crystal & space group & theory & remark & ω$_{max}$(Γ) [cm⁻¹] \\
\hline
LaLuSe$_{3}$ & C2/m, No. 12 & ML-hybrid DFT (HSE06) & without LO-TO splitting & 201 \\
Ba$_{3}$La$_{4}$O$_{9}$ & Cc, No. 9 & ML-DFT (r2SCAN) & without LO-TO splitting & 545 \\